ML estimates for materials that may not exist (not simulated directly):

Si0.53125Ge0.46875/Sb heterostructure, coherently strained to (001)-oriented Si0.5Ge0.5 / ML-HSE06+SOC / predicted first layer's gap 0.96 eV
MgSe/In0.625Ga0.375As0.625Sb0.375 heterostructure, coherently strained to (001)-oriented InAs / ML-HSE06+SOC / predicted first layer's gap 3.29 eV
Al0.875Ga0.125As/In0.375Al0.625As0.125P0.875 on InP(110) / ML-HSE06+SOC / predicted first layer's gap 1.66 eV
Zn0.75Cd0.25Te/InP heterostructure, coherently strained to (001)-oriented Hg0.6875Cd0.3125Se / ML-HSE06+SOC / predicted first layer's gap 1.70 eV
In0.125Ga0.875As/In0.1875Al0.0625Ga0.75Sb heterostructure, coherently strained to (001)-oriented InP0.625Sb0.375 / ML-HSE06+SOC / predicted first layer's gap 0.212 eV
Ge0.875Sn0.125/Si0.34375Ge0.65625 on Ge(001) / ML-HSE06+SOC / predicted first layer's gap 0.353 eV
In0.5625Ga0.4375As/In0.5625Al0.4375As0.875P0.125 heterostructure, coherently strained to (001)-oriented InAs / ML-HSE06+SOC / predicted first layer's gap 0.296 eV
In0.1875Al0.25Ga0.5625As/AlAs0.5625Sb0.4375 heterostructure, coherently strained to (110)-oriented GaAs / ML-HSE06+SOC / predicted first layer's gap 1.46 eV
Si0.6875Ag0.3125/Si0.46875Ge0.53125 on Si(001) / ML-HSE06+SOC / predicted first layer's gap 0.518 eV
ZnS0.0625Te0.9375/InP0.6875Sb0.3125 on InSb(001) / ML-HSE06+SOC / predicted first layer's gap 0.70 eV
Al0.875Ga0.125Sb/In0.1875Al0.8125As on GaSb(110) / ML-HSE06+SOC / predicted first layer's gap 1.32 eV
Al0.6875Ga0.3125P/GaAs heterostructure, coherently strained to (001)-oriented InP / ML-HSE06+SOC / predicted first layer's gap 1.25 eV
Hg0.5Zn0.5S/In0.25Al0.75P heterostructure, coherently strained to (001)-oriented Ge / ML-HSE06+SOC / predicted first layer's gap 1.52 eV
GaAs0.8125Sb0.1875/Hg0.625Zn0.375Se heterostructure, coherently strained to (001)-oriented GaSb / ML-HSE06+SOC / predicted first layer's gap 0.245 eV
AlAs0.8125P0.1875/InAs0.25P0.75 on GaAs(110) / ML-HSE06+SOC / predicted first layer's gap 1.98 eV
InAs0.875Sb0.125/InAs0.375P0.625 heterostructure, coherently strained to (001)-oriented InP / ML-HSE06+SOC / predicted first layer's gap 0.167 eV